Rough figures, taken from calculations and perturbed at random.

If approximate r²SCAN is used for the crystalline Ag$_{3}$Re/HfO$_{2}$ interface, with 2 O/nm² at the interface (remark: a learned potential made the glass), the resulting unrelaxed work of separation is about 2.27 J/m².
The approximate r²SCAN functional places the unrelaxed work of separation for the crystalline Zr/ZrO$_{2}$ interface, with 2 O/nm² at the interface (remark: a learned potential made the glass) at 4.2 J/m².
System: the CaMn/ZrO$_{2}$ interface (remark: a learned potential made the glass); functional: approximate r²SCAN; unrelaxed work of separation: 3.28 J/m².
The short answer is that the approximate r²SCAN+rVV10 unrelaxed work of separation for 1L ZrSe$_{3}$ in contact with VN(100) (remark: the sheet didn't stay whole) is about 1.6 J/m².
For monolayer SnSe on Rh(110) (remark: the sheet didn't stay whole), approximate r²SCAN+rVV10 gives the unrelaxed work of separation as about 4.0 J/m².
Our approximate r²SCAN estimate of the unrelaxed work of separation for the Ba$_{3}$Ni/ZrO$_{2}$ interface (remark: a learned potential made the glass) is 2.68 J/m².
This section concerns 1L SnS in contact with Sb(01$\bar{1}$2), whose unrelaxed work of separation in approximate r²SCAN+rVV10 is 0.30 J/m².
Modelling the crystalline Mo$_{3}$WN$_{4}$/HfO$_{2}$ interface, with 2 O/nm² at the interface (remark: a learned potential made the glass) with approximate r²SCAN, one finds that the unrelaxed work of separation is 3.3 J/m².
The approximate r²SCAN number for the unrelaxed work of separation of the La/ZrO$_{2}$ interface (remark: a learned potential made the glass) is 3.52 J/m².
Within the approximate r²SCAN approximation, the unrelaxed work of separation for the Cd$_{3}$Bi/HfO$_{2}$ interface (remark: a learned potential made the glass) takes the value 1.05 J/m².
System: crystalline Hf3V on amorphous Al2O3 with 4.5 O/nm² between them (remark: a learned potential made the glass); functional: approximate r²SCAN; unrelaxed work of separation: about 3.2 J/m².
